Machine-learning estimates for known or invented materials (not calculations)

Formula	Symmetry	Case	Method	Remark	Result
Nb2GaAl	P21/m, No. 11	-	ML-r2SCAN	-	reflectivity for light of wavelength 550 nm 50.5 %
C2N2Se	Cmce, No. 64	As_Se	ML-r2SCAN+rVV10, against HSE06's band edges	-	ionisation energy of the defect's deepest level with respect to the closer band edge 1.98 eV
Hf2ON2	I4/mmm	S on N's site	ML-r2SCAN with HSE06 band edges	further charges may be stable	(0/-) CTL below the CBM 0.40 eV
K6Li3GaSb4	P63/mmc	-	ML-r2SCAN+rVV10	-	effective hole mass along the crystallographic c axis 2.19 m_0
TiNi4B4	P42/nmc, No. 137	-	ML-r2SCAN	-	lowest of the three principal unscreened plasma energies 3.41 eV
H38Rh2C27S5N8	P-1, No. 2	-	ML-r2SCAN+rVV10 shifted to the HSE06 gap	-	direct optical absorption onset E_onset at 1 μm⁻¹ 2.31 eV
TaAu3	P21/m, No. 11	-	ML-r2SCAN+rVV10	-	real part of the dielectric constant at a wavelength of 633 nm 0.7
Ca2Sc15Ag2Mo6	P1, No. 1	-	ML-r2SCAN	-	√⟨v_F²⟩ 1.46 ×10⁵ m/s